Predictions of a model fitted to DFT for real and hypothetical materials.

Task: estimate the ML-r2SCAN+rVV10 result for an Y5Si3 (0001) (P63/mcm)/MgF2 (110) (P42/mnm) stack, coincidence cell 2 (remark: this method failed a lab check).
Answer: interface separation energy 0.91 J m-2